Surrogate-model predictions

[surrogate HSE06] ZrSiO4 [I41/amd], Be-on-Si substitution immediately neighbouring the N-on-O substitution (remark: shallow levels aren't counted): ε(+5/+4) − E_V = 0.47 eV
[ML-HSE06] zinc-blende GaAs, S at an As site beside Hf in place of one Ga atom (remark: shallow levels aren't counted): position of the +2/0 level above the VBM = 1.04 eV
[ML-estimated HSE06] 2H-WSe2 [P63/mmc], complex of magnesium replacing a tungsten atom and tantalum substituting for tungsten (remark: shallow levels aren't counted): position of the -3/-4 level above the VBM = 1.45 eV
[ML-estimated HSE06] 4H-SiC, F atom occupying a C site paired with Ge substituting for C (remark: shallow levels aren't counted): +1/0 level relative to the VBM = 2.77 eV
[ML-HSE06] 2H-AlN, Mn_Al-Li_i pair (remark: shallow levels aren't counted): position of the +3/+2 level above the VBM = 0 eV
[ML-predicted HSE06] alpha-quartz GeO2 [P3121], nearest-neighbour configuration of one Al atom in place of a host Ge atom and C on the O sublattice (remark: shallow levels aren't counted): position of the -2/-3 level above the VBM = 5.31 eV
[estimated HSE06] hafnon (HfSiO4), nickel atom at an interstitial site beside a Ga_Hf substitution (remark: shallow levels aren't counted): location of ε(+2/+1) above the valence band edge = 1.47 eV
[ML-HSE06] alpha-quartz SiO2 [P3221], Sn_Si-Y_Si pair (remark: shallow levels aren't counted): position of the -1/-2 level above the VBM = 7.13 eV
[ML-estimated HSE06] beta-Si3N4, nearest-neighbour pair of Na substituting for Si and Zn occupying one Si site (remark: shallow levels aren't counted): energy of the -2/-3 transition above the valence band top = 2.27 eV
[ML-estimated HSE06] baddeleyite-type HfO2, C substituting for O in the first coordination shell of the P_Hf substitutional defect (remark: shallow levels aren't counted): +7/+5 charge-state transition energy above the VBM = 1.37 eV
[ML-estimated HSE06] rutile SnO2, Ti at a site normally held by Sn next to the F_O substitutional defect (remark: shallow levels aren't counted): (+2/+1) level measured from the valence band maximum = 0.06 eV
[ML-HSE06] rutile TiO2 [P42/mnm], substitutional In on the Ti site immediately neighbouring Ga on the Ti sublattice (remark: shallow levels aren't counted): energy of the 0/-2 transition above the valence band top = 0.59 eV
[ML-HSE06] zinc-blende SiGe [F-43m], F interstitial paired with interstitial O, an ordered alloy (remark: shallow levels aren't counted): location of ε(+1/-1) above the valence band edge = 0.39 eV
[surrogate HSE06] α-Al2O3 [R-3c], nearest-neighbour pair of Cu on the Al sublattice and C at a site normally held by Al (remark: shallow levels aren't counted): (-2/-3) level measured from the valence band maximum = 5.75 eV
[ML-estimated HSE06] rhombohedral perovskite LaAlO3, In on La's site next to Mg on Al's site (remark: shallow levels aren't counted): transition level above valence band (+1/0) = 0.36 eV
[ML-predicted HSE06] β-Ga2O3 [C2/m], Mo_Ga substitutional defect and one N atom in place of a host O atom side by side (remark: shallow levels aren't counted): location of ε(+1/0) above the valence band edge = 2.61 eV